Crystal & Method & Specific mass [g/cm^3] \\
\hline
amorphous Bi19Sb24S57 & an ML model of a learned potential & 4.36 \\
amorphous Si$_{0.61}$Ta$_{0.28}$Sc$_{0.11}$O$_{2.08}$ & an ML model of a learned potential & 3.73 \\
amorphous Ga$_{0.42}$Te$_{0.26}$Se$_{0.32}$ & an ML model of a learned potential & 4.78 \\
amorphous silicon yttrium aluminum lanthanum oxynitride (Y/(Si+Y+Al+La) = 0.4, Al/(Si+Y+Al+La) = 0.06, La/(Si+Y+Al+La) = 0.06, N/(N+O) = 0.16) & an ML model of a learned potential & 4.01 \\
amorphous Si68La25Sc7 oxynitride with 20% N & an ML model of a learned potential & 3.71 \\
amorphous S96La4 oxide & an ML model of a learned potential & 3.01 \\
amorphous silicon tantalum magnesium oxynitride (Ta/(Si+Ta+Mg) = 0.32, Mg/(Si+Ta+Mg) = 0.21, N/(N+O) = 0.1) & an ML model of a learned potential & 4.39 \\
amorphous Ga$_{0.95}$La$_{0.05}$O$_{1.5}$ & an ML model of a learned potential & 4.41 \\
amorphous Ge$_{0.16}$Si$_{0.21}$S$_{0.63}$ & an ML model of a learned potential & 2.08 \\
amorphous Si79Mg18Al3 oxide & an ML model of a learned potential & 2.30 \\
amorphous Si$_{0.4}$Te$_{0.23}$Se$_{0.16}$S$_{0.21}$ & an ML model of a learned potential & 3.04 \\
amorphous Sc$_{0.66}$Ta$_{0.21}$Ge$_{0.13}$O$_{1.77}$ & an ML model of a learned potential & 4.87 \\